At the ML-r2SCAN level, the (31-1) face of monoclinic Li7I8 (space group C2/m) shows a surface energy of 0.16 J/m².
According to ML-r2SCAN, Si in dilute solid solution in β-tungsten has a heat of solution from its element of 0.19 eV.